According to ML-r²SCAN+U+rVV10, MnCrF7 (space group C2) has a volume dependence of the magnetic moment, ∂ln m/∂ln V of 0.06. According to ML-r²SCAN+U, VIr2O6 (space group P321) has a volume dependence of the magnetic moment, ∂ln m/∂ln V of 1.84. According to ML-DFT-r2SCAN, tetragonal Ti2MnNiRh2Mg2 (space group P-4m2) has a volume dependence of the magnetic moment, ∂ln m/∂ln V of 1.14. At the ML-DFT-r2SCAN level, monoclinic MgTi5V10Re12Pd2 (space group Pm) shows a volume dependence of the magnetic moment, ∂ln m/∂ln V of 8.99. According to ML-DFT-r2SCAN, orthorhombic CoPdF5 (space group Immm) has a volume dependence of the magnetic moment, ∂ln m/∂ln V of 0.06. At the ML-r²SCAN+U level, monoclinic Co3Nb(SO4)4 (space group Pm) shows a volume dependence of the magnetic moment, ∂ln m/∂ln V of 0.01. According to ML-DFT-r2SCAN, cubic Sr8La16AgIr2Au6 (space group F-43m) has a volume dependence of the magnetic moment, ∂ln m/∂ln V of 1.75. According to ML-r²SCAN+U, Ba2IrO4 (space group P4/mmm) has a volume dependence of the magnetic moment, ∂ln m/∂ln V of 0.06. According to ML-DFT-r2SCAN, VNiIn (space group P-62m) has a volume dependence of the magnetic moment, ∂ln m/∂ln V of 1.81. At the ML-DFT-r2SCAN level, NaCu4Sb2 (space group R-3m) shows a volume dependence of the magnetic moment, ∂ln m/∂ln V of 0.27. At the ML-DFT-r2SCAN level, hexagonal TiCr2InMn2 (space group P6_3/mmc) shows a volume dependence of the magnetic moment, ∂ln m/∂ln V of 0.88. At the ML-r²SCAN+U level, monoclinic Nd6Mg4Ni4P2O25 (space group C2/c) (remark: 4f moments left out) shows a volume dependence of the magnetic moment, ∂ln m/∂ln V of 0.34. At the ML-DFT-r2SCAN level, tetragonal HfIr4B4 (space group I4_1/acd) shows a volume dependence of the magnetic moment, ∂ln m/∂ln V of 2.49. At the ML-DFT-r2SCAN level, Sc6NiGe2 (space group P-62m) shows a volume dependence of the magnetic moment, ∂ln m/∂ln V of 0.01. At the ML-DFT-r2SCAN level, tetragonal Sc4MnRh3 (space group I4/mmm) shows a volume dependence of the magnetic moment, ∂ln m/∂ln V of 0.62.